According to ML-r2SCAN, Si2CuRh5 [I4/mmm] has a plasma frequency ωp of 4.5 eV.